Zn2AlSiPSe4 (P222) | ML-r2SCAN+D4 | predicted bandgap: 2.11 eV